BaAl2O4 in P63, Si dopant on an Al site (Si_Al)
functional: ML-HSE
remark: further charges may be stable
(1+/0) CTL above the VBM: 5.59 eV

Rb2ZnPd2O6 in C2/m, Pd-on-Zn antisite defect (Pd_Zn)
functional: ML-r²SCAN with HSE06 band edges
remark: further charges may be stable
(1+/0) CTL above the VBM: 1.63 eV

HgCdO2 in R-3m, Dy dopant on a Cd site (Dy_Cd)
functional: ML-HSE
remark: further charges may be stable; 4f levels left out
(1+/0) CTL above the VBM: 1.76 eV

Cd3CO5 in P4/nmm, interstitial O
functional: ML-r²SCAN with HSE06 band edges
remark: further charges may be stable
(1+/0) CTL above the VBM: 0.91 eV

BaSc2Si3O10 in P21/m, missing Ba atom (v_Ba)
functional: ML-HSE
remark: further charges may be stable
(1+/0) CTL above the VBM: 0.71 eV

In3GaAs4 in P-43m, interstitial H
functional: ML-DD-RSH-CAM
remark: further charges may be stable
(1+/0) CTL above the VBM: 0.63 eV

RhSbSe in P213, Br dopant on a Se site (Br_Se)
functional: ML-DD-RSH-CAM
remark: further charges may be stable
(1+/0) CTL above the VBM: 1.06 eV

Tb3CuSiSe7 in P63, Zr on Tb's site
functional: ML-DD-RSH-CAM
remark: further charges may be stable; 4f levels left out
(1+/0) CTL above the VBM: 1.76 eV